ML estimates for materials that may not exist (not simulated directly).

hexagonal Cs1 Pt2 Sn1 (P6_3/mmc)
functional: ML-r²SCAN
ρλ figure of merit along the worst transport axis: 240 ×10⁻¹⁶ Ω m²

trigonal Ag1 Sb1 Sn1 Te3 (P3m1)
functional: ML-r²SCAN
ρλ figure of merit along the worst transport axis: 307 ×10⁻¹⁶ Ω m²

monoclinic Cu1 Ge1 Mn9 Rh12 Sc7 (P2_1/m)
functional: ML-r²SCAN
ρλ figure of merit along the worst transport axis: 44.2 ×10⁻¹⁶ Ω m²

monoclinic Ga2 Ge1 Pd2 (C2/m)
functional: ML-r²SCAN
ρλ figure of merit along the worst transport axis: 18.7 ×10⁻¹⁶ Ω m²

tetragonal Cu1 In12 Si3 (P4/mmm)
functional: ML-r²SCAN
ρλ figure of merit along the worst transport axis: 12.6 ×10⁻¹⁶ Ω m²

tetragonal Au6 In1 Sc4 Zn3 Zr9 (P4/mmm)
functional: ML-r²SCAN
ρλ figure of merit along the worst transport axis: 68 ×10⁻¹⁶ Ω m²

Y2AgZn7 (P-4m2)
functional: ML-r²SCAN
ρλ figure of merit along the worst transport axis: 13.4 ×10⁻¹⁶ Ω m²

Ba6Ni5Al (Immm)
functional: ML-r²SCAN
ρλ figure of merit along the worst transport axis: 47.5 ×10⁻¹⁶ Ω m²

orthorhombic Mg1 Ni6 Pd5 (Immm)
functional: ML-r²SCAN
ρλ figure of merit along the worst transport axis: 11.5 ×10⁻¹⁶ Ω m²

orthorhombic Al4 Au1 Pt1 Sr2 (Amm2)
functional: ML-r²SCAN
ρλ figure of merit along the worst transport axis: 23.8 ×10⁻¹⁶ Ω m²

orthorhombic Ni2 Pd3 Sn3 (Pmmm)
functional: ML-r²SCAN
ρλ figure of merit along the worst transport axis: 15.8 ×10⁻¹⁶ Ω m²

orthorhombic Co8 Ga2 Sn1 (Immm)
functional: ML-r²SCAN
ρλ figure of merit along the worst transport axis: 15.6 ×10⁻¹⁶ Ω m²